Output of a DFT surrogate for real and hypothetical materials.

Calculations on orthorhombic ordered Mg$_{0.1875}$Zn$_{0.8125}$ [No. 38] with ML-DFT (r2SCAN) yield a plasma energy ħω_p of 7.18 eV.

With ML-DFT (r2SCAN), we obtain for tetragonal Ti$_{3}$MoRh [No. 107] a plasma energy ħω_p of 3.80 eV.

Calculations on monoclinic Ca$_{8}$Y$_{2}$Si [No. 8] with ML-DFT (r2SCAN) yield a plasma energy ħω_p of 1.46 eV.

With ML-DFT (r2SCAN), we obtain for rhombohedral Rh$_{2}$ZnIn [No. 160] a plasma energy ħω_p of 5.51 eV.

Calculations on tetragonal Sr$_{2}$Ir$_{4}$AuGa$_{3}$ [No. 115] with ML-DFT (r2SCAN) yield a plasma energy ħω_p of 3.21 eV.

With ML-r2SCAN+rVV10, we obtain for cubic Ca$_{6}$Sn$_{2}$NS [No. 225] a plasma energy ħω_p of 2.71 eV.

With ML-DFT (r2SCAN), we obtain for orthorhombic CaMg$_{7}$Al$_{5}$ [No. 44] a plasma energy ħω_p of 5.12 eV.

With ML-DFT (r2SCAN), we obtain for trigonal LaPrB$_{4}$Rh$_{5}$ [No. 143] a plasma energy ħω_p of 2.97 eV.

Calculations on tetragonal Ti$_{3}$Co$_{2}$Sn$_{5}$Mo$_{5}$ [No. 139] with ML-DFT (r2SCAN) yield a plasma energy ħω_p of 2.41 eV.

Calculations on tetragonal Cu$_{5}$Ni$_{4}$Ga [No. 123] with ML-DFT (r2SCAN) yield a plasma energy ħω_p of 5.18 eV.

Calculations on hexagonal Ti$_{3}$Si$_{2}$B$_{2}$ [No. 187] with ML-DFT (r2SCAN) yield a plasma energy ħω_p of 3.81 eV.

With ML-DFT (r2SCAN), we obtain for tetragonal Zn$_{3}$In$_{2}$Bi$_{3}$Pd$_{2}$Au$_{2}$ [No. 123] a plasma energy ħω_p of 5.54 eV.

Calculations on hexagonal Al$_{4}$GaN$_{3}$ [No. 194] with ML-DFT (r2SCAN) yield a plasma energy ħω_p of 4.96 eV.

Calculations on Mg2Sc6MoRu [P3m1] with ML-DFT (r2SCAN) yield a plasma energy ħω_p of 1.87 eV.

Calculations on La8Pt2Cu [Cm] with ML-DFT (r2SCAN) yield a plasma energy ħω_p of 1.87 eV.

Calculations on tetragonal Pd$_{5}$Ag$_{2}$Sb [No. 139] with ML-DFT (r2SCAN) yield a plasma energy ħω_p of 4.26 eV.